Estimates for ideal, clean interfaces

ML-estimated r2SCAN+rVV10 run on TiSe₂(0001) [P3̄m1] on GaAs(100) [F4̄3m] (remark: this method failed a lab check: work of separation) finished: separation work = 0.4 J/m²